Estimated by a model fitted to DFT

Task: estimate the estimated r2SCAN+rVV10 result for antiperovskite Ti3InN(111)/rhombohedral Sb(0001).
Answer: work of separation W_sep 1.59 J/m2

Task: estimate the estimated r2SCAN+rVV10 result for Pnma Ni2Ge(100) on Ibam Ba2ZnSb2(010) (remark: this method failed a lab check: work of separation).
Answer: work of separation W_sep 1.41 J/m2

Q: What does estimated r2SCAN+rVV10 give for orthorhombic SrCO3(100)/rocksaline MgMoN2(0001)?
A: The work of separation W_sep is 1.13 J/m2.

Q: What does estimated r2SCAN+rVV10 give for I4/mcm TiSb2(110) on P4/mmm TiAl(001)?
A: The work of separation W_sep is 3.02 J/m2.

Q: What does estimated r2SCAN+rVV10 give for P42/mnm MoO2(100) on Pnma LaGaO3(110) (remark: this method failed a lab check: work of separation)?
A: The work of separation W_sep is 1.59 J/m2.

Task: estimate the estimated r2SCAN+rVV10 result for cubic Co2MnSi(110)/α-Ti3SiC2(0001).
Answer: work of separation W_sep 4.61 J/m2

Task: estimate the estimated r2SCAN+rVV10 result for cubic RuAl(110)/tetragonal W5Si3(110).
Answer: work of separation W_sep 4.73 J/m2

Task: estimate the estimated r2SCAN+rVV10 result for trigonal TiSe2(0001)/cubic LiI(100) (remark: this method failed a lab check: work of separation).
Answer: work of separation W_sep 0.24 J/m2

Task: estimate the estimated r2SCAN+rVV10 result for rhombohedral Ga2O3(10-11)/trigonal SnS2(0001).
Answer: work of separation W_sep 0.29 J/m2

Task: estimate the estimated r2SCAN+rVV10 result for tetragonal TiAl(101)/tetragonal CuInSe2(101) (remark: this method failed a lab check: work of separation).
Answer: work of separation W_sep 1.92 J/m2

Task: estimate the estimated r2SCAN+rVV10 result for L10 MnPt(110)/orthorhombic LaRh(111).
Answer: work of separation W_sep 2.84 J/m2

Task: estimate the estimated r2SCAN+rVV10 result for trigonal SnSe2(0001)/rock-salt LiF(100).
Answer: work of separation W_sep 0.23 J/m2

Task: estimate the estimated r2SCAN+rVV10 result for bct Pa(110)/B2 VTc(111).
Answer: work of separation W_sep 5 J/m2

Task: estimate the estimated r2SCAN+rVV10 result for cubic SrS(100)/tetragonal MgF2(100).
Answer: work of separation W_sep 0.42 J/m2

Task: estimate the estimated r2SCAN+rVV10 result for rhombohedral LaCuO3(01-12)/fluorite-type NiSi2(110).
Answer: work of separation W_sep 4.42 J/m2

Q: What does estimated r2SCAN+rVV10 give for Pnnm OsAs2(010) on Fm-3m CaS(100)?
A: The work of separation W_sep is 0.4 J/m2.

Q: What does estimated r2SCAN+rVV10 give for monoclinic YTaO4(001)/tetragonal WO3(001)?
A: The work of separation W_sep is 0.73 J/m2.

Q: What does estimated r2SCAN+rVV10 give for Pmn21 Te2SO7(010) on I-42m Cu2CdSnTe4(001)?
A: The work of separation W_sep is 0.19 J/m2.

Q: What does estimated r2SCAN+rVV10 give for P4/mbm Nb3Si2(110) on P63/mmc NiSb(0001)?
A: The work of separation W_sep is 4.18 J/m2.

Task: estimate the estimated r2SCAN+rVV10 result for tetragonal WSi2(101)/orthorhombic MgB4(001) (remark: this method failed a lab check: work of separation).
Answer: work of separation W_sep 3.01 J/m2

Q: What does estimated r2SCAN+rVV10 give for tetragonal CuAu(110)/cubic PbSe(100) (remark: this method failed a lab check: work of separation)?
A: The work of separation W_sep is 1.15 J/m2.

Q: What does estimated r2SCAN+rVV10 give for tetragonal Pt3Ge(101)/orthorhombic IrSi(010)?
A: The work of separation W_sep is 3.39 J/m2.

Q: What does estimated r2SCAN+rVV10 give for Fd-3m YPt2(111) on C2/m Nb6C5(021)?
A: The work of separation W_sep is 3.74 J/m2.

Q: What does estimated r2SCAN+rVV10 give for tetragonal TaP(101)/tetragonal Zr5Te4(110)?
A: The work of separation W_sep is 1.54 J/m2.